Surrogate-model predictions

## sapphire (alumina), Se–Sn complex (Se_O–Sn_Al)
ML-estimated HSE06 results
remark: shallow levels aren't counted
transition level above valence band (+1/-1): 5.71 eV

## polar orthorhombic hafnium oxide (Pca21, No. 29), Al–Re complex (Al_Hf–Re_Hf)
ML-estimated HSE06 results
remark: shallow levels aren't counted
transition level above valence band (-3/-4): 5.31 eV